# Approximate values from a learned model for known or invented materials (not simulated directly)

ML-r2SCAN+rVV10 with HSE06 band edges run on hexagonal erbium(0001) on top of orthorhombic indium phosphate (011) (remark: this method failed a lab check; 4f levels left out) finished: electron barrier = 0.63 eV
ML-r2SCAN+rVV10 run on cubic gold(100)/tetragonal magnesium fluoride (110) junction (remark: this method failed a lab check) finished: work of separation = 0.45 J/m²
ML-r2SCAN run on As4Co4Zr5 [I4/m] finished: plasma frequency = 1.91 eV
ML-r2SCAN run on B8Pd15Ti [Cm] finished: shear modulus = 45.8 GPa
ML-r2SCAN+U run on MnInMoF6 [P312] finished: hole mass = 2.81 m_e
ML-r2SCAN with HSE06 band edges run on C4H10N3O5P [R3], V_O, in the growth limit that most favours this defect (remark: further charges may be stable) finished: formation energy with Fermi level in mid gap = 1.54 eV
ML-r2SCAN with HSE06's shift run on a-Hf0.87P0.13O0.311N1.169 (remark: a learned potential made the glass; this method failed a lab check) finished: predicted Tauc gap = 2.96 eV
ML-r2SCAN run on W6NiCo [Pm-3] finished: predicted band gap = 0.00 eV
ML-r2SCAN run on MgHf4Pd15 [R-3m] finished: phonon-limited resistivity at 300 K = 16.6 μΩ cm
ML-HSE06 + spin-orbit coupling run on In0.375Ga0.625As0.875Sb0.125–InxGa1−xAs (x = 0.5625) heterointerface, strained to Ge (110) (remark: this method failed a lab check) finished: hole barrier from the first layer into the second = 0.16 eV
ML-r2SCAN+rVV10 with HSE06 band edges run on monolayer ZrSe2 on Ni(100) (remark: this method failed a lab check) finished: electron barrier = 0.32 eV
ML-r2SCAN run on Nb2O6Ti [P2_1/c], interchange of one Nb atom and one Ti atom, charge: 0 finished: energy to exchange two nearby atoms = -0.19 eV
ML-HSE06 run on CuP2Sb3Te2 [P-4m2], O_Sb (remark: further charges may be stable) finished: transition level above valence band (+1/0) = 0.11 eV
ML-r2SCAN+rVV10 with HSE06 band edges run on AlIn3Sb4 [I-42m], V_Al, in the growth limit that most favours this defect (remark: further charges may be stable) finished: formation energy with Fermi level in mid gap = 2.03 eV
ML-r2SCAN+rVV10 run on Ag2FI [Cmce] finished: mean electron effective mass = 0.28 m_e
ML-r2SCAN run on O2Sc2Se [P6_3/mmc], (10-12) face finished: ionization energy = 4.18 eV
ML-r2SCAN+rVV10 run on AlI3 (2L) (remark: this method failed a lab check) finished: work of separation = 0.166 J/m²
ML-r2SCAN with HSE06's shift run on a-Hf0.55B0.45O1.381N0.263 (remark: a learned potential made the glass; this method failed a lab check) finished: predicted Tauc gap = 4.57 eV
ML-r2SCAN+rVV10 with HSE06 band edges run on Pm-3m CsPbCl3(110) on Pnma CaZrO3(100) finished: valence offset (film less substrate) = 2.26 eV
ML-HSE06 run on a-Si0.92Mg0.08O1.303N0.411 (remark: a learned potential made the glass) finished: predicted gap with tail states = 4.78 eV
ML-r2SCAN run on amorphous 63SiO2·19.9Al2O3·17.1Y2O3 (remark: a learned potential made the glass) finished: predicted gap with tail states = 4.61 eV
ML-r2SCAN run on Fe54Ni27B19 metallic glass (remark: a learned potential made the glass; the modulus is about 15% above a fully relaxed glass's) finished: Young's modulus = 158 GPa
ML-r2SCAN run on a-(Al2O3)0.89(Ta2O5)0.11 (remark: a learned potential made the glass) finished: formation energy = -3.09 eV/atom
ML-r2SCAN+rVV10 with HSE06 band edges run on orthorhombic perovskite-structured calcium stannate (001)/zinc(0001) interface finished: electron barrier = 0.61 eV